These calculated values have been blurred a little, so none is exact

crystal	symmetry	system	functional	remark	result
rhombohedral perovskite LaAlO3	-	N on O's site next to a vacancy of O	approximate HSE06	-	complex binding energy for total charge 0 0.48 eV
wurtzite AlN	-	vacant Al site directly beside a single Y atom replacing Al	approximate HSE06	Y_Al–v_Al can rearrange into a lower defect	CBM-referenced depth of ε(-1/-2) 2.85 eV
HfZrO4	Pc	Al_Zr-F_O complex, an ordered alloy	approximate HSE06	-	reaction energy gain for Al_Zr(-1) + F_O(-1) → Al_Zr–F_O(-2) 0.09 eV
tungstenite (WS2)	P63/mmc	extra, interstitial hydrogen atom beside niobium at a tungsten site	approximate HSE06	-	binding energy (positive if they attract) (Fermi level at mid-gap) 1 eV
HfO2	Pca21	Sr on Hf's site next to Zr on Hf's site	approximate HSE06	the host may rearrange around Sr_Hf–Zr_Hf(+1)	energy of the +1/0 transition above the valence band top 0.54 eV
ZnSe	F-43m	Al_Zn bound to a nearest-neighbour Zn vacancy in charge state -1, zinc-blende	approximate r2SCAN	-	migration energy (in all three dimensions) 1.44 eV
hafnon, HfSiO4	-	complex of B replacing a Si atom and B on the Si site	approximate HSE06	the host may rearrange around B_Si–B_Si(+1); a lower state of B_Si–B_Si(+1) may be missing	association energy for B_Si(0) + B_Si(+1) → B_Si–B_Si(+1) 1.82 eV
wurtzite GaN	-	Mn_Ga-S_N complex	approximate HSE06	-	E(+2/+1) − E_VBM 0.17 eV